Estimates, from a fitted model

Each compound, then its ML-estimated bulk modulus K [GPa]
NbSiS is 140
CI2Y2 [P-3m1] is 35
intermetallic Fe0.49Mn0.51 is 130
SrTiSi3O9 is 120
O9Rb2Se4 is 22
tantalum gallium oxide (TaGaO3) is 72
lithium gallium hydride (Li3GaH6) is 24
Bi2ISe [C2/m] is 37
zinc calcium oxide (Zn7Ca4O12) is 110
rhodium nitride (Rh13N2) is 280
LaO is 130
terbium magnesium antimonide (TbMg3Sb3) [R-3] is 43
As2CeO8Rb2 is 44
cerium aluminum silicide (CeAl1.6Si0.4) is 76
Ca4CsEuSb4 is 28
CFGaO3 is 65